# Neural-network predictions for possibly hypothetical materials

According to ML-r2SCAN+rVV10 with HSE06 band edges, cubic NdCd(110) deposited on rhombohedral CaSnO3(0001) (remark: this method failed a lab check; 4f levels left out) has a hole barrier height of 4.98 eV.
At the ML-r2SCAN level, Mn6Zn2Pd (space group Immm) shows a total solar absorptance of an opaque surface of 43.2 %.